Estimated by a model fitted to DFT

cubic Y2O3 [Ia-3], nearest-neighbour pair of Al at a site normally held by Y and Cl at a site normally held by O
functional: ML-HSE06
complex binding energy, Al_Y(-1) + Cl_O(0) → Al_Y–Cl_O(-1): 1.26 eV

rutile TiO2 [P42/mnm], Mo substituting for Ti paired with Cu at an interstitial site at nearest-neighbour distance
functional: estimated HSE06
remark: shallow levels aren't counted
transition level above valence band (+5/+4): 0.21 eV

quartz (SiO2) [P3221], complex of carbon in place of one oxygen atom and calcium in place of one silicon atom
functional: estimated HSE06
binding energy when E_F lies at the conduction band's bottom: -2.77 eV

hafnon (HfSiO4), substitutional Re on the Si site and an interstitial O atom on neighbouring sites
functional: ML-estimated HSE06
remark: shallow levels aren't counted
location of ε(-3/-4) above the valence band edge: 7.01 eV

C [Fd-3m], Li_C-S_C complex
functional: ML-estimated HSE06
binding energy (positive if they attract) (Li_C(-1) + S_C(+1) → Li_C–S_C(0)): 5.61 eV

tetragonal SrTiO3 [I4/mcm], nearest-neighbor pair of substitutional Ni on the Sr sublattice and substitutional Cl on the O sublattice
functional: ML-HSE06
remark: shallow levels aren't counted
transition level above valence band (+3/+2): 0.36 eV

β-Ga2O3, nearest-neighbor pair of a Li_i interstitial and a V_Ga vacancy
functional: ML-predicted HSE06
binding energy for E_F pinned at mid-gap: 2.8 eV

GeO2, +1 state of interstitial P, rutile
functional: ML-predicted r2SCAN
migration barrier: 1.66 eV

α-Ge, Ga on Ge's site next to interstitial Ni
functional: ML-predicted HSE06
remark: shallow levels aren't counted
ε(0/-1) above the valence band maximum: 0.28 eV

beta-Si3N4 [P63/m], Ba on Si's site next to Hf on Si's site
functional: surrogate HSE06
remark: shallow levels aren't counted
E(-1/-2) − E_VBM: 2.43 eV

MgO [Fm-3m], La on Mg's site next to Te on O's site
functional: estimated HSE06
binding energy, neutral complex from neutral partners: 0.19 eV

α-Al2O3, nearest-neighbor pair of O substituting for Al and C on the O site
functional: ML-HSE06
remark: shallow levels aren't counted
ε(+1/0) measured down from the conduction band edge: 4.51 eV

SiGe, ordered as zinc blende (the real alloy is random), Al on Ge's site next to interstitial H
functional: ML-HSE06
binding energy (attraction positive) for Al_Ge(-1) + H_i(+1) → Al_Ge–H_i(0): 0.79 eV

monoclinic ZrO2, In_Zr-Mg_Zr pair
functional: estimated HSE06
binding energy for all-neutral constituents: 0.89 eV

Si-I, nearest-neighbor pair of interstitial chromium and nitrogen on the silicon site
functional: surrogate HSE06
binding energy evaluated at the valence band's top: 0.72 eV

2H-WSe2, Sn on W's site next to interstitial Mn
functional: estimated HSE06
binding energy evaluated at mid-gap: 1.94 eV

wurtzite GaN, complex of an arsenic atom occupying a nitrogen site and silicon at a nitrogen site
functional: ML-estimated HSE06
complex binding energy with E_F at the conduction band's bottom: 0.11 eV

InP [F-43m], C(i)^+4, zinc-blende
functional: estimated r2SCAN
migration energy: 1.76 eV

zinc-blende GaAs [F-43m], Al on Ga's site next to Sn on Ga's site
functional: ML-HSE06
charge-neutral pair binding energy: -0.01 eV

ZnO [P63mc], Mn interstitial in the +3 charge state, wurtzite
functional: estimated HSE06
migration enthalpy: 0.92 eV

wurtzite AlN, one As atom in place of a host Al atom as a nearest neighbour of Ti on the Al sublattice
functional: surrogate HSE06
association energy for As_Al(+1) + Ti_Al(+1) → As_Al–Ti_Al(+2): -0.22 eV

Rh [Fm-3m], migration of interstitial fluorine, fcc
functional: ML-estimated r2SCAN
long-range migration barrier: 1.03 eV

3C-SiC, nearest-neighbour configuration of Be substituting for Si and an interstitial H atom
functional: ML-HSE06
remark: shallow levels aren't counted
position of the 0/-1 level above the VBM: 0.45 eV

cubic BN, substitutional Sc on the B sublattice beside a Mg_B substitution
functional: ML-estimated HSE06
binding energy evaluated at the valence band's top: 0.79 eV

HfZrO4 [Pc], migration of interstitial Cu, ordered ferroelectric, charge +1
functional: surrogate r2SCAN
diffusion barrier: 1.22 eV

In0.5Ga0.5As, with In and Ga in alternate (001) planes (the real alloy is mostly random), +3 state of Lu_int
functional: estimated r2SCAN
migration barrier: 1.33 eV

fluorite CeO2, nearest-neighbour configuration of C at a site normally held by Ce and one Al atom in place of a host Ce atom
functional: ML-HSE06
binding energy when E_F lies at mid-gap: 0.78 eV

monoclinic HfO2, complex of aluminum on the hafnium site and a copper atom at an interstitial site
functional: ML-estimated HSE06
binding energy for Al_Hf(0) + Cu_i(+2) → Al_Hf–Cu_i(+2): 1.5 eV

zinc-blende CdTe, diffusing Mn interstitials [+1]
functional: estimated HSE06
migration enthalpy: 0.46 eV

orthorhombic Si2N2O, +1 state of F_i
functional: ML-predicted r2SCAN
hopping barrier for long-range diffusion: 1.35 eV

bixbyite Sc2O3, nearest-neighbour pair of the C interstitial and substitutional Li on the Sc site
functional: ML-estimated HSE06
binding energy (positive if they attract) (between neutral defects): 6.32 eV

zinc-blende BAs, Nb_B bound to a nearest-neighbour B vacancy in the -1 charge state
functional: ML-predicted HSE06
rate-limiting migration barrier: 3.96 eV